Output of a DFT surrogate for possibly hypothetical materials.

formula; space group; method; interband ε2 (5 eV)
Co2 Pt1 Ru1 Sc2; No. 186; ML-r2SCAN; 8.6